Values estimated by a neural network for possibly hypothetical materials (not simulated directly).

Q: What does ML-r2SCAN+rVV10 give for a single Mg ↔ S site swap in B2Mg7S10 in Pmmn (charge: 0)?
A: The ΔE for site exchange of a nearby atom pair is 6.8 eV.